# A fitted model's guesses for materials that may not exist (not simulated directly)

We ran ML-r2SCAN on RbLiHf₂TlAgF₁₂ (P3̄1c) and found that its electron m* (∥ c) is 1.01 m_e.